Values estimated by a neural network for known or invented materials (not first-principles results)

According to ML-r²SCAN, the (101) facet of AgAlAs4Si2 in I-42m has an ionization potential of 5.09 eV.

At the ML-r2SCAN+rVV10 level, the (01-13) surface of Bi2Sn2S5 in P-3m1 shows an ionization potential of 5.05 eV.

According to ML-r2SCAN+U, the (001) surface of Mg4VO5 in I4/m has an ionization potential of 2.23 eV.

At the ML-r2SCAN+rVV10 level, the (11-20) facet of Be3Te4Zn in P63mc shows an ionization potential of 5.54 eV.